{"formula": "Pnma ThS2(011) on R32 Ga7Te10(01-12)", "xc": "ML-r2SCAN+rVV10 with HSE06 band edges", "valence offset (film less substrate) [eV]": -1.1}
{"formula": "Hf2In2O7", "sg": "Fd-3m", "case": "O(i), growth conditions giving the lowest defect formation energy", "xc": "ML-r2SCAN with HSE06 band edges", "remark": "further charges may be stable", "formation energy with Fermi level in mid gap [eV]": 1.8}
{"formula": "P21/c Ag2SiS3(10-1)/Pnma Ba3GeO(010) junction", "xc": "ML-r2SCAN+rVV10 with HSE06 band edges", "valence offset (film less substrate) [eV]": -2.2}
{"formula": "V2FeSr2O9", "sg": "P21/m", "xc": "ML-r2SCAN+U", "mean electron mass [m_e]": 7}
{"formula": "manganese niobate (MnNb2O6)", "sg": "P42/mnm", "xc": "ML-PBE0", "estimated band gap [eV]": 3.2}
{"formula": "NbTl4Cu3Hg2S8", "sg": "C2/m", "xc": "ML-DFT (r2SCAN)", "remark": "without LO-TO splitting", "top optical phonon [cm-1]": 417}
{"formula": "BaSr4NiGe8", "sg": "P63/mmc", "case": "(10-13) surface", "xc": "ML-DFT (r2SCAN)", "adsorption energy of S by r2SCAN [eV]": -2.1}
{"formula": "Ir9Ni4Se27", "sg": "P-3m1", "case": "(0001) facet", "xc": "ML-DFT (r2SCAN)", "surface energy [J/m2]": 0.3}
{"formula": "Ca2Co5SiB3", "sg": "Fmmm", "xc": "ML-DFT (r2SCAN)", "estimated band gap [eV]": 0.0}
{"formula": "ZrPd3 on Si(001)", "xc": "ML-r2SCAN with HSE06 band edges", "remark": "this method failed a lab check", "electron barrier [eV]": 0.5}
{"formula": "strontium hexahydroxocuprate(II) (Sr2Cu(OH)6)", "sg": "P21/c", "case": "temperature: 300", "xc": "ML-DFT (r2SCAN)", "mean lattice thermal conductivity with one isotope of each element at 300 K by the Boltzmann equation in r2SCAN [W/(m K)]": 2.1}
{"formula": "indium (In)", "sg": "Pm-3n", "case": "dilute Mo solute", "xc": "ML-DFT (r2SCAN)", "heat of solution from its element [eV]": 1.9}
{"formula": "LaMg", "sg": "Pm-3m", "case": "(110) surface", "xc": "ML-r2SCAN+rVV10", "surface energy [J/m2]": 0.9}
{"formula": "Ti4GeC2As", "sg": "P-6m2", "case": "As and C on each other's sites, charge: 0", "xc": "ML-DFT (r2SCAN)", "energy to exchange two nearby atoms [eV]": 2.7}
{"formula": "Pt4Ga2CsC6", "sg": "F-43m", "xc": "ML-PBEsol+SOC", "phonon-limited resistivity at 300 K [μΩ cm]": 66}
{"formula": "Mg7Zr8ZnO24", "sg": "R3c", "case": "Zr on Mg's site", "xc": "ML-hybrid DFT (HSE06)", "remark": "further charges may be stable", "transition level above valence band (0/-1) [eV]": 5.2}
{"formula": "La4SiAs2Te", "sg": "P2/m", "case": "As and Si on each other's sites, charge: 0", "xc": "ML-r2SCAN+rVV10", "energy to exchange two nearby atoms [eV]": -0.1}
{"formula": "CrB2O6", "sg": "I-42m", "case": "(213) surface", "xc": "ML-r2SCAN+rVV10", "surface energy [J/m2]": 0.3}
{"formula": "MnNbH16C20O12", "sg": "P1", "case": "(110) surface, from the bulk band edges", "xc": "ML-r2SCAN+rVV10", "ionization energy [eV]": 5.7}
{"formula": "Ir3La gate on amorphous HfO2, with 7 O/nm² at the interface", "xc": "ML-DFT (r2SCAN)", "remark": "a learned potential made the glass; this method failed a lab check", "effective work function [eV]": 4.5}
{"formula": "UY2Cs2S6", "sg": "C2/m", "xc": "ML-r2SCAN+rVV10", "estimated band gap [eV]": 0.9}
{"formula": "R-3m Bi2Te3(0001)/P-6m2 InSe(0001) stack", "xc": "ML-r2SCAN+rVV10", "remark": "this method failed a lab check", "work of separation [J/m²]": 0.2}
{"formula": "amorphous Hf42Al38Si20 oxynitride with 23% N", "xc": "ML-r2SCAN+rVV10", "remark": "a learned potential made the glass", "formation energy [eV/atom]": -2.9}
{"formula": "Eu2YWN5", "sg": "Cmc21", "case": "(010) surface, from the bulk band edges", "xc": "ML-DFT (r2SCAN)", "ionization energy [eV]": 4.3}
{"formula": "F-43m BN(110) on Pnma SrSnO3(010)", "xc": "ML-r2SCAN+rVV10", "remark": "this method failed a lab check", "work of separation [J/m²]": 1.6}
{"formula": "amorphous Hf48Mg34Zn18 oxide", "xc": "ML-DFT (r2SCAN)", "remark": "a learned potential made the glass", "static dielectric constant": 16}
{"formula": "Cd3MgO4", "sg": "P-43m", "case": "Cl(O)", "xc": "ML-r2SCAN with HSE06 band edges", "remark": "further charges may be stable", "transition level above valence band (+1/0) [eV]": 1.8}
{"formula": "LaScO3/PbTiO3 heterostructure, coherently strained to (001)-oriented KTaO3", "xc": "an ML model of a dielectric-dependent hybrid+SOC", "remark": "this method failed a lab check", "electron barrier from the first layer into the second [eV]": -2.8}
{"formula": "amorphous As9Sb16Te60Se15 (at.%)", "xc": "ML-r2SCAN+rVV10", "remark": "a learned potential made the glass", "formation energy [eV/atom]": 0.0}
{"formula": "Be5Zn7AsP7", "sg": "P-4m2", "xc": "ML-hybrid DFT (HSE06)", "estimated band gap [eV]": 1.2}
{"formula": "LaAl0.25Y0.75O3/KNbO3 on BaZr0.5Pb0.5O3(001)", "xc": "an ML model of a dielectric-dependent hybrid+SOC", "remark": "this method failed a lab check", "hole barrier from the first layer into the second [eV]": -0.4}
{"formula": "AlAs0.75P0.25/Ge0.875Sn0.125 on ZnSe(001)", "xc": "ML-HSE06+SOC", "remark": "this method failed a lab check", "hole barrier from the first layer into the second [eV]": -1.6}